ML estimates for possibly hypothetical materials (not simulated directly):

Calculations on SrF₂(111) (Fm3̄m)/BaWO₄(001) (I4₁/a) with ML-r2SCAN+rVV10 with HSE06 band edges yield a valence band step from BaWO₄ to SrF₂ of -1.6 eV.
With ML-r2SCAN+rVV10 with HSE06 band edges, we obtain for Al₂SiO₅(101) (andalusite type) with a Ni(001) overlayer an n-type barrier height of 2.9 eV.
With ML-r2SCAN, we obtain for InTa on amorphous SiO2 (remark: a learned potential made the glass) a W_sep (unrelaxed) of 0.1 J/m2.
Calculations on the Ti₅Sn₃/β-Ga₂O₃(001) metal-semiconductor junction with ML-r2SCAN yield an interface energy E_int of -2.3 J/m2.
Calculations on Cu in an interstitial position in PdF₂ (palladium difluoride) (space group Fm3̄m) with ML-HSE06 (remark: further charges may be stable) yield a (0/+1) donor level above the valence band of 2.5 eV.
With ML-r2SCAN+U, we obtain for Al₂GaFeCa₂O₈ (space group Imm2) a modulus of rigidity of 73 GPa.
Calculations on Pm-3m TiIr3(100) on Pbcn MgNb2O6(110) with ML-r2SCAN+rVV10 with HSE06 band edges (remark: this method failed a lab check) yield an n-type barrier height of 1.2 eV.
With ML-r2SCAN+rVV10, we obtain for YMg(100) (Pm3̄m) on a Mg₂GeO₄(111) (Fd3̄m) substrate (remark: this method failed a lab check) an interfacial work of separation of 4.3 J/m2.
With ML-r2SCAN+rVV10, we obtain for Zn₅P₂I₄ (space group P31m) an estimated bandgap energy of 2.0 eV.
Calculations on Y₃ScCoSi₈Ru₃ (space group Immm) with ML-r2SCAN yield an ωp of 2.5 eV.
With ML-HSE06, we obtain for PdNaK₃S₈O₂ (space group P1̄) an estimated bandgap energy of 2.6 eV.
Calculations on the Pd₂NPb (101) surface (space group Imm2) with ML-r2SCAN yield a specific surface energy of 0.7 J/m2.
Calculations on Si-terminated W₅Si₃(110) (W5Si3 type) with an Ir(001) overlayer with ML-r2SCAN+rVV10 (remark: this method failed a lab check) yield an interfacial work of separation of 5.0 J/m2.
Calculations on NaF(001) (rock salt type) with an Al(111) overlayer with ML-r2SCAN+rVV10 with HSE06 band edges yield an n-type barrier height of 2.6 eV.
With ML-r2SCAN+rVV10, we obtain for C₁₆H₂₄Cl₂P₂O₄ (space group P1̄) an electron band mass of 7 m₀.
Calculations on amorphous Al/Sc-doped SiO₂ (8 cation % Al and 5 cation % Sc) with an ML model of a learned potential yield a density of 2.2 g/cm^3.
With ML-r2SCAN, we obtain for TaNa₂H₇ (space group C2/c) an electron band mass of 1.3 m₀.
With ML-r2SCAN, we obtain for Ta on GaAs(110) an interface energy E_int of 0.4 J/m2.
With ML-r2SCAN and r2SCAN+rVV10, we obtain for Zn(IO3)(OH) (space group Cc) a high-frequency dielectric constant of 3.4.
Calculations on CaGe4Se3S2 (space group C2/m) with ML-r2SCAN yield an E_f of -0.6 eV per atom.
Calculations on one boron and one barium atom with their lattice sites swapped in Rh₃BaB₂ (space group P6/mmm) (charge: 0) with ML-r2SCAN yield a defect formation energy E_form of a closely spaced antisite pair of 6.1 eV.
Calculations on Cu(001) on CaZrO3(001) (orthorhombic perovskite structure) with ML-r2SCAN+rVV10 with HSE06 band edges yield an n-type barrier height of 1.8 eV.
Calculations on monolayer ZrSe3 on Sc(0001) with ML-r2SCAN+rVV10 yield a Wad (unrelaxed) of 5.0 J/m2.
Calculations on amorphous Co69B22Ga9 with ML-r2SCAN (remark: a learned potential made the glass; the modulus is about 15% above a fully relaxed glass's) yield a Young modulus of 171 GPa.
With ML-r2SCAN+rVV10, we obtain for amorphous gallium-potassium-selenium (34 at.% Ga, 9 at.% K and 57 at.% Se) (remark: a learned potential made the glass) a formation energy per atom of -0.7 eV per atom.
With ML-r2SCAN+rVV10, we obtain for NbTe₂Br₂ in bilayer form (remark: this method failed a lab check) a work of adhesion of 0.24 J/m2.
Calculations on AuMgYO₃ (space group P2₁/c) with ML-r2SCAN yield an E_f of -2.6 eV per atom.
Calculations on SnLa₂O₅ (space group P2₁/c) with ML-r2SCAN yield a direction-averaged coefficient of linear thermal expansion (CLTE) at room temperature of 7 ppm/K.
With ML-r2SCAN, we obtain for Zr₂YNaO₆ (space group Pmn2₁) a modulus of rigidity of 87 GPa.
Calculations on the (101) surface of CaSrHf (space group Pnma) with ML-r2SCAN yield a workfunction of 2.7 eV.
Calculations on amorphous Al74Mg21Si5 oxide with ML-r2SCAN (remark: a learned potential made the glass) yield a formation energy per atom of -3.1 eV per atom.
With ML-r2SCAN, we obtain for a-Si-B-Zn-O (cation ratio Si:B:Zn = 65:31:4) (remark: a learned potential made the glass) a static dielectric constant of 3.8.